Calculated results with some random noise added

1. HfZrO4 [Pc], V_O vacancy next to a H_i interstitial, an ordered alloy: approximate HSE06 pair binding energy at total charge -1 0.65 eV